Estimates for ideal, clean interfaces

cubic LuRh2(110) on cubic Nb3Pt(110) was studied in ML-estimated r²SCAN+rVV10, where its W_sep equals 5.47 J m⁻².
Within ML-estimated r²SCAN+rVV10, cubic titanium carbide (100) on half-Heusler TmNiSb(110) (remark: this method failed a lab check: work of separation) is found to have a W_sep of 1.99 J m⁻².
Within ML-estimated r²SCAN+rVV10, rhombohedral PtTe(0001) on trigonal Ge2As2Te5(0001) (remark: this method failed a lab check: work of separation) is found to have a W_sep of 0.51 J m⁻².
trigonal samarium oxysulfide (0001) on tetragonal cadmium germanium arsenide (110) was studied in ML-estimated r²SCAN+rVV10, where its W_sep equals 0.7 J m⁻².
Within ML-estimated r²SCAN+rVV10, cubic ZrRu(100) on orthorhombic barium zinc fluoride (010) (remark: this method failed a lab check: work of separation) is found to have a W_sep of 1.41 J m⁻².
rhombohedral RbHoSe2(11-20) on cubic germanium(100) was studied in ML-estimated r²SCAN+rVV10, where its W_sep equals 0.91 J m⁻².
hcp thallium(10-10) on hexagonal molybdenum diselenide (0001) was studied in ML-estimated r²SCAN+rVV10 (remark: this method failed a lab check: work of separation), where its W_sep equals 0.5 J m⁻².
Within ML-estimated r²SCAN+rVV10, monoclinic tantalum oxynitride (100) on scheelite-type CaZnF4(001) is found to have a W_sep of 2.16 J m⁻².